Estimates, from a fitted model

# ML-estimated lattice constant a [ångströms]; ML-estimated thermal conductivity λ [W/(m K)]; ML-estimated melting temperature [kelvins]
PbHf0.08Ir0.92O3 [P4mm] 4.804, 2.93, 1385
AlKSc2 [I-42d, no. 122] 7.01, 8.9, 1101
HfLaNaS4 [P4/nmm, no. 129] 7.61, 1.29, 1539
Nb2NiO9Sr3 [P-3m1, no. 164] 5.386, 2.43, 2252
V0.21Ge0.444Ir0.296O2 [P4_2/mnm, no. 136] 5.083, 6.2, 1370
O3Sr [P-42_1m, no. 113] 5.490, 1.82, 1070
TmPO3.92Se0.08 [I41/amd] 7.26, 7.5, 1879
La3ZrCuS7 [P63] 10.69, 0.97, 1723
Cu0.55Ge0.05Sn0.388Sb0.012 [P6_3/mmc, no. 194] 6.89, 38.3, 846
O2RbY [R-3m, no. 166] 3.427, 4.14, 2145
Br2GeNd2 [P-3m1, no. 164] 4.301, 1.45, 1434
Br3KSn [P3_2, no. 145] 7.58, 0.431, 576
YbPt2Hg19.18Cd0.82 [Fd-3m, no. 227] 11.55, 10.9, 603
HoSeF [P4/nmm] 4.037, 3.26, 1855
As4CaCu8 [I4/m, no. 87] 10.22, 8.9, 1206
Ca3InNa3Sb4 [P6_3mc, no. 186] 9.31, 1.16, 1171
HoInS [P4/nmm, no. 129] 4.139, 15.6, 1647
Fe1.93Ge1.07O4 [Fd-3m, no. 227] 8.46, 5.2, 1659
NaPrSe2 [R-3m, no. 166] 4.264, 2.31, 1626
CsFeS7Se2 [R-3m, no. 166] 10.43, 1.15, 714
Nb2NiGeS4 [I-42m] 5.062, 2.86, 1388
Fe2Co2C [Fd-3m] 6.90, 17.0, 1408
CeSb5Rh [P4/mmm] 5.099, 5.7, 1392
SmCr0.906Ge2.4Si0.6 [P6_3/mmc, no. 194] 6.49, 2.95, 1350